Estimates, from a fitted model

Each compound, then its ML-estimated band gap E_g [electron volts]
Rb3LiW2O8 (space group P-3m1) 5.57
Te0.17Ge0.2Pb0.8Se0.83 0.35
Os3Ni2O8 0.53
CuPHgO3 2.41
Nd3Lu2CoO9 2.33
Hg3SbGdS3 (space group P21/c) 1.27
GaB2InO6 5.18
NdB66 0.92
CsGeB3Se7 (space group Pna21) 2.22
ZnS0.25Se0.75 2.78
Tl1.98Cs0.02In2SeS3 2.26
NiTi3Sc4MgO14 3.06
Mg0.99Ca0.01F2 12.28
Ba0.05Eu0.95La2S4 1.74
Cu3H16C3Se4S14N2 (space group P21/m) 2.01
InAs0.82P0.18 0.53